a Pr2CuGa7(110) slab (space group P4mm) was studied in ML-PBEsol, where its γ_surf equals 1.0 J m⁻². NH4NaPO4·H2O (space group Pmn21) was studied in ML-r2SCAN+rVV10, where its valence-band hole effective mass equals 16 m₀. NbPdSe5 (space group Cmcm) was studied in ML-r2SCAN+rVV10, where its estimated band gap equals 0.0 eV. Within ML-r2SCAN, a dilute solid solution of manganese in Al is found to have a ΔH_sol (elemental solute reference) of -0.6 eV. a Zn4Cu8Ge4Te3SeS12(100) slab (space group P1) was studied in ML-r2SCAN, where its γ_surf equals 0.5 J m⁻². (Ta2O5)0.73(In2O3)0.27 glass was studied in ML-r2SCAN+rVV10 (remark: a learned potential made the glass), where its modulus of elasticity equals 96 GPa. Within ML-RPBE, a Mg3Rh3Pd(001) slab (space group I4mm) is found to have an E_ads(Cl) from RPBE of -1.3 eV. Pb0.63La0.37O1.098N0.058 glass was studied in ML-r2SCAN+rVV10 (remark: a learned potential made the glass), where its density equals 7.3 g/cm3. C7H14O6 (space group C2) was studied in ML-r2SCAN, where its high-frequency dielectric constant ε_∞ equals 2.4. Within ML-r2SCAN+rVV10, AlS (space group P63/mmc) is found to have an estimated band gap of 1.7 eV. K4Hg2PoSe (space group I41/amd) was studied in ML-r2SCAN+rVV10, where its E_f equals -0.9 eV per atom. Within ML-r2SCAN+rVV10, Sr3Al2P4 (space group P-1) is found to have a m_e* of 0.8 m₀. Within ML-r2SCAN, Ba8Ru3N8 (space group C2/m) is found to have a modulus of rigidity (G) of 25 GPa. a BiFeO3(11-20)/Be(0001) stack was studied in ML-r2SCAN+rVV10 (remark: this method failed a lab check), where its ideal work of separation (W_sep) equals 2.6 J m⁻². Within ML-r2SCAN+U, a MnSi2O6(110) slab (space group P42/mnm) is found to have an E_vac − E_VBM of 7.8 eV. ErAlCr3Ga6Ni7 (space group P-62m) was studied in ML-r2SCAN, where its ρ(300 K) equals 71 μΩ-cm.